Machine-learning estimates for possibly hypothetical materials:

When the GaAs0.0625P0.3125Sb0.625/In0.1875Al0.375Ga0.4375P interface grown on In0.0625Ga0.9375As(001) is calculated with ML-HSE06 + SOC (remark: this method failed a lab check), the hole barrier from the first layer into the second is 1.2 eV.
When the Cd0.8125Zn0.1875Se/GaSb interface grown on Zn0.125Cd0.875Se(001) is calculated with ML-HSE06 + SOC (remark: this method failed a lab check), the hole barrier from the first layer into the second is -1.5 eV.
When the Al0.8125In0.1875Sb/Ga0.5In0.5As interface grown on InAs(001) is calculated with ML-HSE06 + SOC (remark: this method failed a lab check), the hole barrier from the first layer into the second is 0.2 eV.
When the Al0.1875In0.8125As/Al0.5625In0.4375As interface grown on InAs0.125P0.875(001) is calculated with ML-HSE06 + SOC (remark: this method failed a lab check), the hole barrier from the first layer into the second is 0.2 eV.
When GaAs0.625Sb0.375/InAs0.375P0.625 on GaAs(110) is calculated with ML-HSE06 + SOC (remark: this method failed a lab check), the hole barrier from the first layer into the second is 0.5 eV.
We ran ML-HSE06 + SOC on the Ge/Zn0.25Cd0.75S0.8125Se0.1875 interface grown on In0.25Ga0.75As(001) (remark: this method failed a lab check) and found that its hole barrier from the first layer into the second is 1.8 eV.
When Al0.625Ga0.375Sb/In0.1875Al0.8125As0.9375Sb0.0625 on InAs(001) is calculated with ML-HSE06 + SOC (remark: this method failed a lab check), the hole barrier from the first layer into the second is 0.5 eV.
We ran ML-HSE06 + SOC on the In0.1875Ga0.8125As0.6875Sb0.3125/Al0.4375In0.5625As interface grown on InP(001) (remark: this method failed a lab check) and found that its hole barrier from the first layer into the second is 0.5 eV.
We ran ML-HSE06 + SOC on CdSe/Zn0.5Cd0.5Te on ZnTe(001) (remark: this method failed a lab check) and found that its hole barrier from the first layer into the second is -0.9 eV.
When the Ge0.71875Si0.28125/Ge0.625Si0.375 interface grown on Si0.5Ge0.5(110) is calculated with ML-HSE06 + SOC (remark: this method failed a lab check), the hole barrier from the first layer into the second is 0.1 eV.
When the Ge0.53125Si0.46875/Ge interface grown on InP(001) is calculated with ML-HSE06 + SOC (remark: this method failed a lab check), the hole barrier from the first layer into the second is -0.3 eV.
We ran ML-HSE06 + SOC on the Hg0.3125Zn0.625Cd0.0625S0.625Se0.375/Al0.875In0.125P interface grown on ZnSe(001) (remark: this method failed a lab check) and found that its hole barrier from the first layer into the second is -0.1 eV.
We ran ML-HSE06 + SOC on the In0.3125Al0.6875As0.25Sb0.75/In0.875Ga0.125As0.5P0.5 interface grown on GaSb(110) (remark: this method failed a lab check) and found that its hole barrier from the first layer into the second is 0.3 eV.
When the Ge0.71875Si0.28125/AlP0.0625As0.9375 interface grown on InP(001) is calculated with ML-HSE06 + SOC (remark: this method failed a lab check), the hole barrier from the first layer into the second is 0.9 eV.
When the Al0.875Ga0.125As0.625P0.375/GaAs interface grown on GaAs(001) is calculated with ML-HSE06 + SOC (remark: this method failed a lab check), the hole barrier from the first layer into the second is -0.6 eV.
When Al0.1875Ga0.8125Sb/In0.5625Al0.4375As0.75Sb0.25 on InP(001) is calculated with ML-HSE06 + SOC (remark: this method failed a lab check), the hole barrier from the first layer into the second is 0.7 eV.
When the Al0.1875In0.8125P/CdS interface grown on InAs0.625P0.375(001) is calculated with ML-HSE06 + SOC (remark: this method failed a lab check), the hole barrier from the first layer into the second is 0.8 eV.
When Si0.03125Ge0.96875/Si0.15625Ge0.84375 on Ge(001) is calculated with ML-HSE06 + SOC (remark: this method failed a lab check), the hole barrier from the first layer into the second is 0.1 eV.
We ran ML-HSE06 + SOC on the Hg0.25Mg0.75S0.4375Se0.5625/InP interface grown on GaSb(001) (remark: this method failed a lab check) and found that its hole barrier from the first layer into the second is -0.9 eV.
When the In0.1875Al0.8125As0.4375P0.5625/Ga0.75In0.25P interface grown on AlAs(110) is calculated with ML-HSE06 + SOC (remark: this method failed a lab check), the hole barrier from the first layer into the second is -0.3 eV.
We ran ML-HSE06 + SOC on In0.875Ga0.125As/In0.125Ga0.875Sb on InAs0.5625Sb0.4375(110) (remark: this method failed a lab check) and found that its hole barrier from the first layer into the second is -0.5 eV.
We ran ML-HSE06 + SOC on the Ge0.78125Si0.21875/Zn0.6875Hg0.3125S interface grown on Ge(001) (remark: this method failed a lab check) and found that its hole barrier from the first layer into the second is 1.4 eV.
We ran ML-HSE06 + SOC on the In0.75Ga0.25As0.625Sb0.375/Ge interface grown on GaSb(001) (remark: this method failed a lab check) and found that its hole barrier from the first layer into the second is -0.4 eV.
When the Ga0.3125In0.6875P/In0.5Al0.1875Ga0.3125P interface grown on InP(001) is calculated with ML-HSE06 + SOC (remark: this method failed a lab check), the hole barrier from the first layer into the second is 0.0 eV.
We ran ML-HSE06 + SOC on the AlP0.5As0.5/Al0.25Ga0.75As0.8125P0.1875 interface grown on GaSb(001) (remark: this method failed a lab check) and found that its hole barrier from the first layer into the second is -0.4 eV.
When the Zn0.5625Mg0.4375S0.3125Se0.6875/AlSb0.3125P0.6875 interface grown on GaAs(001) is calculated with ML-HSE06 + SOC (remark: this method failed a lab check), the hole barrier from the first layer into the second is -1.4 eV.
We ran ML-HSE06 + SOC on the In0.125Al0.8125Ga0.0625As/AlSb0.3125P0.6875 interface grown on Al0.625Ga0.375As(001) (remark: this method failed a lab check) and found that its hole barrier from the first layer into the second is -0.2 eV.
When the In0.5Al0.1875Ga0.3125As/Ga0.1875In0.8125As interface grown on In0.875Al0.125As(001) is calculated with ML-HSE06 + SOC (remark: this method failed a lab check), the hole barrier from the first layer into the second is 0.0 eV.
When In0.3125Ga0.6875As0.5625Sb0.4375/In0.5Al0.25Ga0.25As on In0.25Al0.75As(001) is calculated with ML-HSE06 + SOC (remark: this method failed a lab check), the hole barrier from the first layer into the second is 0.7 eV.
We ran ML-HSE06 + SOC on In0.0625Al0.9375N/Al0.0625Ga0.9375N on AlN(0001) (remark: this method failed a lab check) and found that its hole barrier from the first layer into the second is -0.7 eV.
We ran ML-HSE06 + SOC on the In0.25Ga0.75As0.75Sb0.25/In0.6875Ga0.3125As0.875Sb0.125 interface grown on InP(001) (remark: this method failed a lab check) and found that its hole barrier from the first layer into the second is 0.0 eV.
When the AlSb/AlSb0.8125As0.1875 interface grown on InAs0.4375P0.5625(001) is calculated with ML-HSE06 + SOC (remark: this method failed a lab check), the hole barrier from the first layer into the second is 0.2 eV.